- Cmcm YBO3(100) on Fd-3m C(110), fit 2: ML-r2SCAN+rVV10 with HSE06 band edges valence offset (film less substrate) -1.95 eV
- cubic NaCl(100)/tetragonal Hg$_{2}$GeSe$_{4}$(001) heterointerface: ML-r2SCAN+rVV10 with HSE06 band edges valence offset (film less substrate) -2.22 eV